Crystal; Space group; Method; Result
K21Na7Cu4Cl32; Fm-3m; ML-r2SCAN+rVV10; hole density of states mass 22.7 m_e
Cs3TlMn2Br8; P-3m1, #164; ML-r2SCAN+U+rVV10 shifted to the HSE06 gap; predicted onset above band gap 0.126 eV